Sr2NiPtGa4 (Amm2); ML-DFT (r2SCAN); formation energy with spin-orbit coupling: -0.64 eV/atom
CsNaTlSb (R3m); ML-r2SCAN+rVV10; vibrational free energy (100 K): 0.8 meV/atom
Pt6ScGe (P4/mmm); ML-DFT (r2SCAN); interband ε2 (1 eV): 27.4
SrCaAl4FeS9 (P-1); ML-DFT (r2SCAN); electron density of states mass: 10.5 m_e
Cs3SbSeS3 (R3c); ML-hybrid DFT (HSE06); estimated least direct gap with spin-orbit coupling: 3.25 eV
BaSr2CoIr2F17 (P21/c); ML-r2SCAN+U; distance to the next conduction band of its spin: 0.00 eV
NaEr(PO4)F (C2/m); ML-DFT (r2SCAN); vibrational free energy (298 K): 47 meV/atom
NaSc2O3 (Pmmn); ML-DFT (r2SCAN); states at Fermi level: 0.183 per eV per atom